Surrogate-model predictions

NdB₆(111)/hexagonal BN(0001) stack by ML-estimated r2SCAN+rVV10 (remark: this method failed a lab check: work of separation) -> interface separation energy 0.33 J m⁻²
R-3m MoB2(10-11) on P63/mmc Ti(10-10) by ML-estimated r2SCAN+rVV10 -> interface separation energy 6.05 J m⁻²
YbPd(110)/YB₂(10-10) stack by ML-estimated r2SCAN+rVV10 -> interface separation energy 3.7 J m⁻²
YB₁₂(100)/TbHg(110) stack by ML-estimated r2SCAN+rVV10 -> interface separation energy 2.76 J m⁻²
Cu₃Al(100)/Mo₂GaC(0001) stack by ML-estimated r2SCAN+rVV10 -> interface separation energy 4.38 J m⁻²
YPd₃(111)/Pt(100) stack by ML-estimated r2SCAN+rVV10 -> interface separation energy 3.89 J m⁻²
Y₂C₃(110)/Ir(110) stack by ML-estimated r2SCAN+rVV10 -> interface separation energy 3.78 J m⁻²
PdSi(101)/ZnSe(111)A stack by ML-estimated r2SCAN+rVV10 (remark: this method failed a lab check: work of separation) -> interface separation energy 0.85 J m⁻²
NiSi(011)/ZrH₂(101) stack by ML-estimated r2SCAN+rVV10 -> interface separation energy 2.44 J m⁻²
NbC(100)/Pt₃Si(10-1) stack by ML-estimated r2SCAN+rVV10 -> interface separation energy 2.35 J m⁻²
SrZn₂As₂(10-11)/AgGaSe₂(110) stack by ML-estimated r2SCAN+rVV10 -> interface separation energy 0.48 J m⁻²
LaSb(100)/Rb₂S(110) stack by ML-estimated r2SCAN+rVV10 (remark: this method failed a lab check: work of separation) -> interface separation energy 0.51 J m⁻²
TbHg(110)/LaCuO₃(10-14) stack by ML-estimated r2SCAN+rVV10 -> interface separation energy 4.6 J m⁻²
R-3m PdCoO2(0001) on I-42d AgAlTe2(110) by ML-estimated r2SCAN+rVV10 (remark: this method failed a lab check: work of separation) -> interface separation energy 2.54 J m⁻²
LaCuO₃(01-12)/Al(111) stack by ML-estimated r2SCAN+rVV10 -> interface separation energy 6.9 J m⁻²
Ta₂B(101)/Al(111) stack by ML-estimated r2SCAN+rVV10 -> interface separation energy 3.7 J m⁻²
Y₃Ge₅(011)/PtSi(100) stack by ML-estimated r2SCAN+rVV10 -> interface separation energy 2.39 J m⁻²
P-3m1 ZrSe2(0001) on Pnma ScAlO3(110) by ML-estimated r2SCAN+rVV10 -> interface separation energy 0.34 J m⁻²
YNi₂(110)/ferroelectric orthorhombic ZrO₂(110) stack by ML-estimated r2SCAN+rVV10 (remark: this method failed a lab check: work of separation) -> interface separation energy 2.62 J m⁻²
LiPb(01-12)/La₂O₂Se(0001) stack by ML-estimated r2SCAN+rVV10 (remark: this method failed a lab check: work of separation) -> interface separation energy 0.8 J m⁻²
Pt₂Si₃(0001)/AlN(10-10) stack by ML-estimated r2SCAN+rVV10 (remark: this method failed a lab check: work of separation) -> interface separation energy 2.21 J m⁻²
Ga(111)/Sr₂SnS₄(100) stack by ML-estimated r2SCAN+rVV10 (remark: this method failed a lab check: work of separation) -> interface separation energy 0.76 J m⁻²
rhombohedral Al₂O₃(0001)/K₂SiF₆(111) stack by ML-estimated r2SCAN+rVV10 -> interface separation energy 0.87 J m⁻²
ThTe(110)/LiO(0001) stack by ML-estimated r2SCAN+rVV10 (remark: this method failed a lab check: work of separation) -> interface separation energy 5.92 J m⁻²
Pb(111) on HfO2(100) (polar orthorhombic hafnia structure) by ML-estimated r2SCAN+rVV10 (remark: this method failed a lab check: a work of adhesion's change between two substrates) -> work of interfacial separation per unit area 0.48 J m⁻²
InN(10-10)/K₂PtCl₆(111) stack by ML-estimated r2SCAN+rVV10 -> interface separation energy 0.77 J m⁻²
monoclinic Ga₂O₃(100)/LaP(100) stack by ML-estimated r2SCAN+rVV10 -> interface separation energy 0.69 J m⁻²
TaN(10-10) (P-6m2)/LiBr(110) stack by ML-estimated r2SCAN+rVV10 (remark: this method failed a lab check: work of separation) -> interface separation energy 0.26 J m⁻²
fluorite-type ThO₂(111) with a Tl(0001) overlayer by ML-estimated r2SCAN+rVV10 (remark: this method failed a lab check: a work of adhesion's change between two substrates) -> work of interfacial separation per unit area 0.44 J m⁻²
Zr(10-11)/AgScSe₂(10-14) stack by ML-estimated r2SCAN+rVV10 (remark: this method failed a lab check: work of separation) -> interface separation energy 2.58 J m⁻²
Ta₃Al₂C(100)/Sr₃SnO(100) stack by ML-estimated r2SCAN+rVV10 -> interface separation energy 2.22 J m⁻²
ZrSi₂(010)/SrMoO₄(112) stack by ML-estimated r2SCAN+rVV10 (remark: this method failed a lab check: work of separation) -> interface separation energy 1.82 J m⁻²